Estimates, from a fitted model

It is well established that the ML-estimated Young's modulus of B₅H₈NS₁₂ is 21.3 gigapascals.